crystal & space group & system & functional & net moment change [μ_B] \\
\hline
Ba2Ge3O8 & No. 4 & neutral oxygen vacancy (V_O), oxygen chemical potential at its upper limit & ML-r2SCAN & -0.01 \\